Learned estimates of DFT results (not calculations).

ML-HSE predicts that F on Se's site in Ag2CdGeTe3Se (Cm) (remark: further charges may be stable) has an E(+1/0) - E_VBM of 0.61 eV. ML-HSE predicts that S replacing N (SN) in Mg₂TaN₃ (C2/m) (remark: further charges may be stable) has an E(+1/0) - E_VBM of 2.12 eV. ML-HSE gives Al replacing Sb (AlSb) in TiNbSbO₆ (P2₁/c) (remark: further charges may be stable) an E(+1/0) - E_VBM of 0.72 eV. ML-HSE predicts that Mg on Cu's site in LiCuCO3 (P21/c) (remark: further charges may be stable) has an E(+1/0) - E_VBM of 1.96 eV. ML-HSE predicts that a N monovacancy (VN) in Rb₂Pt(CN)₄ (Imma) (remark: further charges may be stable) has an E(+1/0) - E_VBM of 1.92 eV. ML-r2SCAN with HSE06 band edges predicts that Cl replacing O (ClO) in LaTaO₄ (P2/c) (remark: further charges may be stable) has an E(+1/0) - E_VBM of 4.58 eV. ML-HSE gives Mg on Cu's site in Cu3In2GaSe6 (C2) (remark: further charges may be stable) an E(+1/0) - E_VBM of 0.93 eV. ML-HSE gives interstitial Mg in LiMg2AlS4 (I-42m) (remark: further charges may be stable) an E(+1/0) - E_VBM of 4.02 eV. ML-HSE gives B replacing C (BC) in SiC (P6₃mc) (remark: further charges may be stable) an E(+1/0) - E_VBM of 0.14 eV. ML-HSE gives a Ru monovacancy (VRu) in Ti₂NiRuSn₂ (P1) (remark: further charges may be stable) an E(+1/0) - E_VBM of 0.49 eV. ML-r2SCAN with HSE06 band edges gives S on F's site in SrRhF6 (P-1) (remark: further charges may be stable) an E(+1/0) - E_VBM of 1.42 eV. ML-r2SCAN with HSE06 band edges predicts that an As-on-Al antisite (AsAl) in InAl₂As₃ (Cc) (remark: further charges may be stable) has an E(+1/0) - E_VBM of 1.01 eV.